Estimates from a network trained on simulations (not calculations).

Q: What does ML-r2SCAN+rVV10 shifted to the HSE06 gap give for Rb2AgAs (space group Cmcm)?
A: The refractive index at 589 nm (along c) is 3.36.

Task: estimate the ML-r2SCAN shifted to the HSE06 gap result for Cs2BaCr2O8 (space group R-3m).
Answer: refractive index at 589 nm (along c) 1.97

Q: What does ML-r2SCAN shifted to the HSE06 gap give for K3AgBe2F8 (space group P-3m1)?
A: The refractive index at 589 nm (along c) is 1.44.

Task: estimate the ML-r2SCAN+rVV10 shifted to the HSE06 gap result for Ba6LaMgAlSe10 (space group P-1).
Answer: refractive index at 589 nm (along c) 2.44

Task: estimate the ML-r2SCAN shifted to the HSE06 gap result for NiNb2O6 (space group P42/mnm).
Answer: refractive index at 589 nm (along c) 2.52

Q: What does ML-r2SCAN+rVV10 shifted to the HSE06 gap give for C14H8Cl2 (space group P-1)?
A: The refractive index at 589 nm (along c) is 2.17.

Q: What does ML-r2SCAN+rVV10 shifted to the HSE06 gap give for Mg2P2Se6 (space group R-3)?
A: The refractive index at 589 nm (along c) is 2.38.

Task: estimate the ML-r2SCAN+rVV10 shifted to the HSE06 gap result for Rb4IBr3 (space group Cmmm).
Answer: refractive index at 589 nm (along c) 1.65

Task: estimate the ML-r2SCAN shifted to the HSE06 gap result for Sr5ZrGe4O15 (space group P4/mmm).
Answer: refractive index at 589 nm (along c) 2.00

Task: estimate the ML-r2SCAN shifted to the HSE06 gap result for La3Er3MgH20 (space group P-6).
Answer: refractive index at 589 nm (along c) 2.47

Task: estimate the ML-r2SCAN+rVV10 shifted to the HSE06 gap result for Tl2TeOF4 (space group Cmcm).
Answer: refractive index at 589 nm (along c) 1.95

Q: What does ML-r2SCAN+rVV10 shifted to the HSE06 gap give for Ca2MnTeSe2 (space group Pnma)?
A: The refractive index at 589 nm (along c) is 2.72.